Ga7Pt4 in No. 227 was studied in ML-r2SCAN, where its E_f equals -0.60 eV per atom. Within ML-r2SCAN, the GaAs(110)–YSi interface is found to have an interface energy of -0.60 J/m². ZnBeTi2N4 in I-4 was studied in ML-r2SCAN, where its average lattice thermal conductivity κL at 300 K without isotope scattering (Boltzmann transport equation, r2SCAN) equals 26.6 W m⁻¹ K⁻¹. Co5Ti4Zn in No. 123 was studied in ML-r2SCAN, where its E_f equals -0.34 eV per atom.